# Values estimated by a neural network for known or invented materials

We ran ML-r²SCAN on orthorhombic Tl3CdLi8 (Pmn2_1) and found that its G is 16.0 GPa.
When P-6m2 MoC(10-10) on F-43m BAs(100), fit 2 is calculated with ML-r2SCAN+rVV10 with HSE06 band edges (remark: this method failed a lab check), the n-type Schottky barrier height is 1.21 eV.